Estimated by a model fitted to DFT

ML-estimated HSE06 gives F on C's site next to interstitial Fe in 4H-SiC (P63mc) an E_bind for neutral pair from neutral constituents (energy cost of separating the pair) of 1.96 eV.

surrogate HSE06 gives a nearest-neighbor O_N–Hf_Ga pair in hexagonal GaN an E_bind for Hf_Ga¹⁺ + O_N¹⁺ -> (Hf_Ga–O_N)²⁺ (energy cost of separating the pair) of -0.52 eV.

estimated HSE06 gives Ca on Hf's site next to P on O's site in monoclinic HfO2 (P21/c) an E_bind for Ca_Hf²⁻ + P_O⁵⁺ -> (Ca_Hf–P_O)³⁺ (energy cost of separating the pair) of 3.15 eV.

ML-estimated HSE06 gives a nearest-neighbor K_Al–C_Al pair in alpha-Al₂O₃ an E_bind for C_Al¹⁻ + K_Al²⁻ -> (C_Al–K_Al)³⁻ (energy cost of separating the pair) of 0.45 eV.